Surrogate-model predictions for real and hypothetical materials.

ML-r²SCAN run on ScAs on GaP(001) finished: areal energy density of the interface = 0.70 J m⁻²
ML-r²SCAN run on InAlAs2(110) with a TiRu overlayer finished: areal energy density of the interface = 1.08 J m⁻²
ML-r²SCAN run on BAs(110) with a Ti3SiC2 overlayer finished: areal energy density of the interface = -0.59 J m⁻²
ML-r²SCAN run on Ge(110) with a TiOs overlayer finished: areal energy density of the interface = 1.15 J m⁻²
ML-r²SCAN run on GaAs(110) with an AuZn overlayer finished: areal energy density of the interface = 0.75 J m⁻²
ML-r²SCAN run on 3C-SiC(110) with a CuAl overlayer finished: areal energy density of the interface = 2.34 J m⁻²
ML-r²SCAN run on AlN(000-1) with an ErGa2 overlayer finished: areal energy density of the interface = 1.71 J m⁻²
ML-r²SCAN run on CdZnTe2(110) with a ZrC overlayer finished: areal energy density of the interface = 0.71 J m⁻²
ML-r²SCAN run on Ge(001) with a La3In overlayer finished: areal energy density of the interface = -1.94 J m⁻²
ML-r²SCAN run on InAlAs2(001) with a WIr3 overlayer finished: areal energy density of the interface = 1.30 J m⁻²
ML-r²SCAN run on ZnS(110) with a TaSi2 overlayer finished: areal energy density of the interface = 1.55 J m⁻²
ML-r²SCAN run on ZrAg on ZnTe(001) finished: areal energy density of the interface = -0.09 J m⁻²